Estimates for ideal, clean interfaces

We ran surrogate r²SCAN+rVV10 on P63/mmc Mg(0001) on R-3m SrSn2As2(0001) and found that its ideal work of separation (W$_{sep}$) is 0.63 J/m2.
When rhombohedral Cs$_{2}$O(0001) with a pyrochlore Bi$_{2}$Ir$_{2}$O$_{7}$(111) overlayer is calculated with surrogate r²SCAN+rVV10 (remark: this method failed a lab check: work of separation), the ideal work of separation (W$_{sep}$) is 0.81 J/m2.
We ran surrogate r²SCAN+rVV10 on C2/m Al2O3(100) on P21/c Ca3WO6(001) and found that its ideal work of separation (W$_{sep}$) is 1.48 J/m2.
We ran surrogate r²SCAN+rVV10 on the Si-terminated W$_{5}$Si$_{3}$(110)/Zr(0001) interface (remark: this method has passed no lab check, and failed one on pairs that react) and found that its separation work is 3.7 J/m2.
When P4/mbm Hf3Si2(110) on R-3m B6As(10-11) is calculated with surrogate r²SCAN+rVV10 (remark: this method failed a lab check: work of separation), the ideal work of separation (W$_{sep}$) is 3.55 J/m2.
When rhombohedral TlBiTe$_{2}$(0001) with a hexagonal Al$_{5}$C$_{3}$N(0001) overlayer is calculated with surrogate r²SCAN+rVV10, the ideal work of separation (W$_{sep}$) is 0.49 J/m2.
We ran surrogate r²SCAN+rVV10 on Pm-3m ScAl3(100) on R-3 La4Ti3O12(0001) (remark: this method failed a lab check: work of separation) and found that its ideal work of separation (W$_{sep}$) is 1.2 J/m2.
We ran surrogate r²SCAN+rVV10 on NaCl-type TbAs(100) with a cubic Ir(110) overlayer and found that its ideal work of separation (W$_{sep}$) is 3.21 J/m2.
When tetragonal MgF$_{2}$(100) with a NaCl-type TbAs(100) overlayer is calculated with surrogate r²SCAN+rVV10 (remark: this method failed a lab check: work of separation), the ideal work of separation (W$_{sep}$) is 0.51 J/m2.
When the IrO$_{2}$(101)/Ir(111) interface is calculated with surrogate r²SCAN+rVV10 (remark: this method has passed no lab check, and failed one on pairs that react), the separation work is 2.78 J/m2.
When orthorhombic GeSe(001) with a tetragonal Hf$_{5}$Te$_{4}$(100) overlayer is calculated with surrogate r²SCAN+rVV10 (remark: this method failed a lab check: work of separation), the ideal work of separation (W$_{sep}$) is 1.07 J/m2.
We ran surrogate r²SCAN+rVV10 on orthorhombic Ba$_{2}$PdF$_{6}$(100) with an anti-ThCr2Si2-type Gd$_{2}$BiO$_{2}$(001) overlayer (remark: this method failed a lab check: work of separation) and found that its ideal work of separation (W$_{sep}$) is 3.78 J/m2.
When triclinic HfZrO$_{4}$(110) [baddeleyite (110)] with a hexagonal CdS(10-10) overlayer is calculated with surrogate r²SCAN+rVV10, the ideal work of separation (W$_{sep}$) is 1.04 J/m2.
When P4/nmm SmSF(001) on P4/nmm LaOF(001) is calculated with surrogate r²SCAN+rVV10, the ideal work of separation (W$_{sep}$) is 1.56 J/m2.
We ran surrogate r²SCAN+rVV10 on polar orthorhombic ZrO$_{2}$(100) with a body-centered cubic K(100) overlayer (remark: this method failed a lab check: work of separation) and found that its ideal work of separation (W$_{sep}$) is 0.66 J/m2.
We ran surrogate r²SCAN+rVV10 on P6/mmm ScB2(10-11) on Ibam V6Si5(010) and found that its ideal work of separation (W$_{sep}$) is 3.71 J/m2.
We ran surrogate r²SCAN+rVV10 on C2/c ZrMo2O8(001) on Pnma LaFeO3(100) and found that its ideal work of separation (W$_{sep}$) is 1.3 J/m2.
When orthorhombic Al$_{4}$CO$_{4}$(010) with a hcp Er(10-10) overlayer is calculated with surrogate r²SCAN+rVV10 (remark: this method failed a lab check: work of separation), the ideal work of separation (W$_{sep}$) is 2.05 J/m2.
We ran surrogate r²SCAN+rVV10 on cubic CoAl(100) with a cubic LaMg(110) overlayer and found that its ideal work of separation (W$_{sep}$) is 3.94 J/m2.
When cubic Mo$_{3}$Ga(110) with an α-Co$_{2}$Si(001) overlayer is calculated with surrogate r²SCAN+rVV10, the ideal work of separation (W$_{sep}$) is 4.98 J/m2.
We ran surrogate r²SCAN+rVV10 on tetragonal PtS(001) with a face-centered cubic Pt(100) overlayer (remark: this method failed a lab check: work of separation) and found that its ideal work of separation (W$_{sep}$) is 2.33 J/m2.
When MAX-phase Ti$_{2}$GaN(0001) with a hexagonal Ta$_{3}$AlC$_{2}$(0001) overlayer is calculated with surrogate r²SCAN+rVV10, the ideal work of separation (W$_{sep}$) is 6.18 J/m2.
When rhombohedral RbTmO$_{2}$(0001) with an orthorhombic Ag$_{2}$SeO$_{4}$(001) overlayer is calculated with surrogate r²SCAN+rVV10, the ideal work of separation (W$_{sep}$) is 0.52 J/m2.
When orthorhombic BaCu$_{2}$S$_{2}$(001) with a trigonal CaI$_{2}$(0001) overlayer is calculated with surrogate r²SCAN+rVV10, the ideal work of separation (W$_{sep}$) is 0.27 J/m2.